Machine-learning estimates, not calculations

a VN(100)/TbAs(100) stack was studied in ML-r2SCAN+rVV10, where its work of separation (WoS) equals 1.3 J m-2.
Within ML-r2SCAN+rVV10, Mo(110) bonded to TiC(110) (remark: this method has passed no lab check, and failed one on pairs that react) is found to have an interfacial cleavage energy of 5.2 J m-2.
Within ML-r2SCAN+rVV10, Fm-3m Pd(100) on P4/mbm Nb3Si2(100) is found to have a work of separation (WoS) of 4.7 J m-2.
a V8N(100)/ScGe2(021) stack was studied in ML-r2SCAN+rVV10, where its work of separation (WoS) equals 3.8 J m-2.